Surrogate-model predictions

## Sc<sub>2</sub>C (0001) [P-3m1]/Tl (0001) [P6<sub>3</sub>/mmc] stack
ML-estimated r2SCAN+rVV10 results
work of separation (WoS): 1.94 J/m^2

## V<sub>2</sub>C (010) [Pbcn]/Na<sub>2</sub>O (111) [Fm-3m] stack
ML-estimated r2SCAN+rVV10 results
remark: this method failed a lab check: work of separation
work of separation (WoS): 1.98 J/m^2